Properties predicted by machine learning for real and hypothetical materials (not simulated directly).

ML-r2SCAN+U and PBEsol+U predicts that NiKF6 [R-3] has a static permittivity of 5.9.
ML-r²SCAN gives a MnNb gate electrode on a-SiO₂ (remark: a learned potential made the glass) a unrelaxed work of separation of 1.9 J/m².